Surrogate-model predictions

| formula | theory | remark | work of separation W$_{sep}$ [J m⁻²] |
|---|---|---|---|
| Fm$\bar{3}$m Al(110)/I4/mcm CuAl$_{2}$(110) interface | surrogate r2SCAN+rVV10 | - | 1.9 |
| P4/nmm LaCuOS(102)/P4mm PbTiO$_{3}$(100) interface | surrogate r2SCAN+rVV10 | - | 1.5 |
| P6$_{3}$/mmc Ti(10$\bar{1}$0)/R3m InSe(0001) interface | surrogate r2SCAN+rVV10 | this method failed a lab check: work of separation | 2.3 |
| Pm$\bar{3}$m BaNbO$_{3}$(110)/P4/nmm AgLaOS(102) interface | surrogate r2SCAN+rVV10 | this method failed a lab check: work of separation | 1.4 |
| Fd$\bar{3}$m LiGa(110)/Fd$\bar{3}$m La$_{2}$Hf$_{2}$O$_{7}$(110) interface | surrogate r2SCAN+rVV10 | this method failed a lab check: work of separation | 0.8 |
| Co(0001) on top of RuO$_{2}$(101) (rutile structure) | surrogate r2SCAN+rVV10 | this method has passed no lab check, and failed one on pairs that react | 3 |
| I4/mcm Cr$_{5}$B$_{3}$(101)/P$\bar{3}$m1 SnS$_{2}$(0001) interface | surrogate r2SCAN+rVV10 | this method failed a lab check: work of separation | 3.2 |
| Pnma Ni$_{3}$B(010)/R$\bar{3}$m Bi(0001) interface | surrogate r2SCAN+rVV10 | - | 2.1 |
| Cmcm Nb$_{2}$B$_{3}$(010)/P$\bar{3}$m1 MgCl$_{2}$(0001) interface | surrogate r2SCAN+rVV10 | this method failed a lab check: work of separation | 0.4 |
| P42/mnm CrO2(110) on Fdd2 Ba3P4(110) | surrogate r2SCAN+rVV10 | this method failed a lab check: work of separation | 1.6 |
| P4/mmm BaNb$_{4}$O$_{6}$(001)/P4/mmm MnPt(001) interface | surrogate r2SCAN+rVV10 | - | 2.6 |
| Ce(001) on SnO2-ended BaSnO3(001) (cubic perovskite structure) | surrogate r2SCAN+rVV10 | this method failed a lab check: a work of adhesion's change between two substrates | 3 |